Estimates for ideal, clean interfaces

| Formula | Functional | Remark | Work of separation [J/m²] |
|---|---|---|---|
| R-3m MoB2(10-14) on P63/mmc Ta3AlC2(0001) | ML-predicted r²SCAN+rVV10 | - | 5.1 |
| BP (100) covered by LuNiSb (100) | ML-predicted r²SCAN+rVV10 | - | 2.7 |
| I-42d ZnSnAs2(110) on Pmc21 ScAlN2(010) [wurtzite (10-10)] | ML-predicted r²SCAN+rVV10 | - | 1.3 |
| LiGa (100) covered by Cs (100) | ML-predicted r²SCAN+rVV10 | - | 0.5 |
| R3m MoS2(0001) on F-43m ErAuSn(110) | ML-predicted r²SCAN+rVV10 | - | 1.1 |
| P-31m CdAs2O6(10-10) on P41212 TeO2(100) | ML-predicted r²SCAN+rVV10 | - | 0.5 |
| Bi2Te2Se (0001) covered by TaIr3 (111) | ML-predicted r²SCAN+rVV10 | this method failed a lab check: work of separation | 1.6 |
| BiOBr (001) covered by InGa3N4 (010) [wurtzite (11-20)] | ML-predicted r²SCAN+rVV10 | - | 0.6 |
| TiN (100) covered by LaZn (110) | ML-predicted r²SCAN+rVV10 | - | 1.5 |
| CoAl (110) bonded to B-terminated aluminium diboride-structured MgB2 (10−14) | ML-predicted r²SCAN+rVV10 | this method has passed no lab check, and failed one on pairs that react | 2.5 |
| Pm-3m BaMoO3(100) on Fm-3m CaTe(100) | ML-predicted r²SCAN+rVV10 | this method failed a lab check: work of separation | 0.9 |
| CaMg2Sb2 (0001) covered by ScF3 (110) | ML-predicted r²SCAN+rVV10 | - | 0.7 |